## Ru(0001) on BN(0001) (layered boron nitride structure)
ML-r²SCAN+rVV10 results
remark: this method failed a lab check
reversible work per unit area to separate the interface into two free surfaces: 0.66 J/m^2

## HfZn8Ni30Ge [C2]
ML-r²SCAN results
estimated E_gap: 0.00 eV

## Te (10-10) (P3_121)/B6O (01-12) (R-3m) interface
ML-r²SCAN+rVV10 with HSE06 band edges results
valence band step from the substrate to the film: 1.51 eV

## Pd(111) on V2C(111) (ζ-Fe2N structure)
ML-r²SCAN+rVV10 results
remark: this method failed a lab check
reversible work per unit area to separate the interface into two free surfaces: 4.08 J/m^2

## BaSbO3F [P21/c], (100) surface, from the bulk band edges
ML-r²SCAN results
valence band maximum below the vacuum level: 5.72 eV

## HfAs6(100) slab [Pm-3m]
ML-r²SCAN results
surface formation energy: 0.18 J/m^2

## Lu2W2O9(010) slab [P-1]
ML-r²SCAN results
surface formation energy: 0.63 J/m^2

## Rb3Y2Br3F6 [P-4]
ML-r²SCAN+rVV10 results
hole effective mass: 5.2 m_e

## La2SiBr2 homobilayer
ML-r²SCAN+rVV10 results
remark: this method failed a lab check
energy per unit area required to separate the layers: 0.203 J/m^2

## CsBe4P3 [P4/mmm], cesium-on-phosphorus antisite (Cs_{P}), at the defect's most favorable μ limit
ML-r²SCAN with HSE06 band edges results
remark: further charges may be stable
E_form (EF at midgap): 4.47 eV

## ZnCu4NiAg4O2 [Pm]
ML-HSE results
ΔHf: -0.28 eV atom⁻¹

## Sc3GaO6 [R-3], interstitial silver (Ag_{i}), at the defect's most favorable μ limit
ML-r²SCAN with HSE06 band edges results
remark: further charges may be stable
E_form (EF at midgap): 4.96 eV